{"compound": "Bi3 Gd1 O6", "space_group": "I-42m, No. 121", "system": "temperature: 300 K", "method": "ML-r2SCAN", "thermal diffusivity of the lattice [mm²/s]": 0.73}
{"compound": "PtNiO3", "space_group": "P-1", "system": "at 300 K", "method": "ML-r²SCAN+U", "thermal diffusivity of the lattice [mm²/s]": 7.0}
{"compound": "Be1 F8 Ni1 Zr1", "space_group": "P-31c, No. 163", "system": "temperature: 300 K", "method": "ML-r2SCAN", "thermal diffusivity of the lattice [mm²/s]": 1.48}
{"compound": "Co1 Cu2 O5 Si1", "space_group": "C2/m, No. 12", "system": "temperature: 300 K", "method": "ML-r²SCAN+U", "thermal diffusivity of the lattice [mm²/s]": 1.31}
{"compound": "Nb2 Ni4 O9", "space_group": "P-3c1, No. 165", "system": "temperature: 300 K", "method": "ML-r²SCAN+U", "thermal diffusivity of the lattice [mm²/s]": 2.48}
{"compound": "La4In3Cu8AuO20", "space_group": "Pna21", "system": "at 300 K", "method": "ML-r2SCAN", "thermal diffusivity of the lattice [mm²/s]": 0.95}
{"compound": "Al2 Ca3 O14 Se4", "space_group": "I222, No. 23", "system": "temperature: 300 K", "method": "ML-r2SCAN", "thermal diffusivity of the lattice [mm²/s]": 0.84}
{"compound": "O4 S1 Se3 Sr4 Zn4", "space_group": "Cmcm, No. 63", "system": "temperature: 300 K", "method": "ML-r2SCAN", "thermal diffusivity of the lattice [mm²/s]": 1.29}
{"compound": "Mn4 O9 Ta2", "space_group": "P-3c1, No. 165", "system": "temperature: 300 K", "method": "ML-r²SCAN+U", "thermal diffusivity of the lattice [mm²/s]": 1.47}
{"compound": "Ca1 F6 Ni2", "space_group": "P-31m, No. 162", "system": "temperature: 300 K", "method": "ML-r²SCAN+U", "thermal diffusivity of the lattice [mm²/s]": 2.71}
{"compound": "Ba1 Cu1 Se1 Te2 Y1", "space_group": "Cmcm, No. 63", "system": "temperature: 300 K", "method": "ML-r²SCAN+rVV10", "thermal diffusivity of the lattice [mm²/s]": 1.46}
{"compound": "Ce12 Cs1 O24", "space_group": "P-3m1, No. 164", "system": "temperature: 300 K", "method": "ML-r2SCAN", "thermal diffusivity of the lattice [mm²/s]": 1.33}
{"compound": "ordered Zr0.5Ti0.5In4O8", "space_group": "Ima2, No. 46", "system": "temperature: 300 K", "method": "ML-r2SCAN", "thermal diffusivity of the lattice [mm²/s]": 2.05}
{"compound": "SnMoO3", "space_group": "P-1", "system": "at 300 K", "method": "ML-r2SCAN", "thermal diffusivity of the lattice [mm²/s]": 1.99}
{"compound": "As1 Li1 O4", "space_group": "C2/c, No. 15", "system": "temperature: 300 K", "method": "ML-r2SCAN", "thermal diffusivity of the lattice [mm²/s]": 1.24}
{"compound": "Nb2 O7 Sr2", "space_group": "Cmc21, No. 36", "system": "temperature: 300 K", "method": "ML-r2SCAN", "thermal diffusivity of the lattice [mm²/s]": 1.08}